# Estimates from a network trained on simulations for possibly hypothetical materials

We ran an ML model of a dielectric-dependent hybrid+SOC on the interface of β-Al₁.₅In₀.₂₅Ga₀.₂₅O₃ with β-Al₀.₂₅In₀.₂₅Ga₁.₅O₃ on a (001) β-Al₁.₅Ga₀.₅O₃ substrate (remark: this method failed a lab check) and found that its conduction band offset E_c(β-Al₀.₂₅In₀.₂₅Ga₁.₅O₃) − E_c(β-Al₁.₅In₀.₂₅Ga₀.₂₅O₃) is -0.92 eV.
We ran an ML model of a dielectric-dependent hybrid+SOC on SrZr0.25Ti0.75O3/CaHf0.25Ti0.75O3 on K0.5Na0.5NbO3(001) (remark: this method failed a lab check) and found that its conduction band offset E_c(CaHf₀.₂₅Ti₀.₇₅O₃) − E_c(SrZr₀.₂₅Ti₀.₇₅O₃) is 0.20 eV.
We ran an ML model of a dielectric-dependent hybrid+SOC on the interface of SrSnO₃ with LaSc₀.₇₅Y₀.₂₅O₃ on a (001) BaSnO₃ substrate (remark: this method failed a lab check) and found that its conduction band offset E_c(LaSc₀.₇₅Y₀.₂₅O₃) − E_c(SrSnO₃) is 2.82 eV.
When NaSbO3/CaZrO3 on PrScO3(001) is calculated with an ML model of a dielectric-dependent hybrid+SOC (remark: this method failed a lab check), the conduction band offset E_c(CaZrO₃) − E_c(NaSbO₃) is 3.49 eV.
We ran an ML model of a dielectric-dependent hybrid+SOC on the interface of CaSnO₃ with Sr₀.₅Ca₀.₅HfO₃ on a (001) LaScO₃ substrate (remark: this method failed a lab check) and found that its conduction band offset E_c(Sr₀.₅Ca₀.₅HfO₃) − E_c(CaSnO₃) is 2.13 eV.
When the interface of PbHfO₃ with Ba₀.₅Sr₀.₅Hf₀.₂₅Ti₀.₇₅O₃ on a (001) KTa₀.₅Nb₀.₅O₃ substrate is calculated with an ML model of a dielectric-dependent hybrid+SOC (remark: this method failed a lab check), the conduction band offset E_c(Ba₀.₅Sr₀.₅Hf₀.₂₅Ti₀.₇₅O₃) − E_c(PbHfO₃) is -0.23 eV.
When the interface of Ba₀.₅Sr₀.₅TiO₃ with CaSnO₃ on a (001) LSAT substrate is calculated with an ML model of a dielectric-dependent hybrid+SOC (remark: this method failed a lab check), the conduction band offset E_c(CaSnO₃) − E_c(Ba₀.₅Sr₀.₅TiO₃) is 0.89 eV.
When β-Al0.25In0.25Ga1.5O3/β-Al0.5Ga1.5O3 on β-Al0.25Ga1.75O3(−201) is calculated with an ML model of a dielectric-dependent hybrid+SOC (remark: this method failed a lab check), the conduction band offset E_c(β-Al₀.₅Ga₁.₅O₃) − E_c(β-Al₀.₂₅In₀.₂₅Ga₁.₅O₃) is 0.26 eV.